Machine-learning estimates, not calculations

- bixbyite In2O3, S on the O site paired with a missing O atom: surrogate HSE06 (remark: shallow levels aren't counted) thermodynamic +4/+2 level above the valence band 0.95 eV
- zinc-blende GaAs (F-43m), Se on As's site next to a vacancy of As: ML-predicted HSE06 binding energy (positive if they attract) (between neutral defects) 1.3 eV